# Output of a DFT surrogate for possibly hypothetical materials (not calculations)

AsCa2Cd2O12ScSi2 [I41/acd]
functional: ML-HSE06
predicted E_g^dir: 4.69 eV

CsAl3Si2Te3O2 [C2]
functional: ML-HSE06
predicted E_g^dir: 1.75 eV

K2AgGaF6 [Fm-3m]
functional: ML-HSE06+D3
predicted E_g^dir: 4.75 eV

LaTa(AsO4)2(SO4) [Cc]
functional: ML-r2SCAN
predicted E_g^dir: 3.95 eV